Estimates, from a fitted model

"Nd$_{2}$BaSe$_{4}$","ML-estimated band gap","2.82 eV"